Approximate values from a learned model

| crystal | symmetry | method | predicted band gap E<sub>g</sub> [eV] |
|---|---|---|---|
| K<sub>3</sub>La<sub>3</sub>SnS<sub>8</sub> | #166 | ML-HSE06 hybrid DFT | 1.8 |